Surrogate-model predictions

ML-r2SCAN+rVV10 run on barium chloride (100)/tin telluride (100) interface finished: interfacial work of separation = 0.42 J/m2
ML-r2SCAN+rVV10 run on cobalt aluminide (111)/PtAl(111) interface finished: interfacial work of separation = 5.17 J/m2
ML-r2SCAN+rVV10 run on I41/amd TaBO4(110) on F-43m GaN(110) finished: interfacial work of separation = 1.03 J/m2
ML-r2SCAN+rVV10 run on FeNi3(110)/potassium trisulfide (100) interface (remark: this method failed a lab check: work of separation) finished: interfacial work of separation = 1.98 J/m2
ML-r2SCAN+rVV10 run on YRh2(110)/calcium chromate (110) interface (remark: this method failed a lab check: work of separation) finished: interfacial work of separation = 2.13 J/m2
ML-r2SCAN+rVV10 run on tetragonal zirconia(100)/sodium lutetium sulfide (10-14) interface finished: interfacial work of separation = 0.85 J/m2
ML-r2SCAN+rVV10 run on barium tungstate (001)/silicon disulfide (110) interface finished: interfacial work of separation = 0.23 J/m2
ML-r2SCAN+rVV10 run on Pm-3m FeCo(110) on P6/mmm LaZn5(10-10) finished: interfacial work of separation = 3.29 J/m2
ML-r2SCAN+rVV10 run on tin dioxide (101)/tin niobate (100) interface finished: interfacial work of separation = 0.87 J/m2
ML-r2SCAN+rVV10 run on indium monoselenide (0001) (P63/mmc)/cubic hafnium oxide (111) interface finished: interfacial work of separation = 0.26 J/m2
ML-r2SCAN+rVV10 run on AlB2-type yttrium disilicide (11-20)/LaCd(110) interface finished: interfacial work of separation = 2.01 J/m2
ML-r2SCAN+rVV10 run on zinc fluoride (101)/barium fluoride (110) interface finished: interfacial work of separation = 0.56 J/m2
ML-r2SCAN+rVV10 run on Ce(111) on HfN(001) (rock salt structure) (remark: this method has passed no lab check, and failed one on pairs that react) finished: interfacial work of separation = 2.63 J/m2
ML-r2SCAN+rVV10 run on TaRu(101)/Ir3Ge7(110) interface finished: interfacial work of separation = 3.4 J/m2
ML-r2SCAN+rVV10 run on ditungsten carbide (010)/cobalt distannide (110) interface finished: interfacial work of separation = 3.21 J/m2
ML-r2SCAN+rVV10 run on Pm-3m TiIr3(110) on P-6m2 MoC(11-20) finished: interfacial work of separation = 5.09 J/m2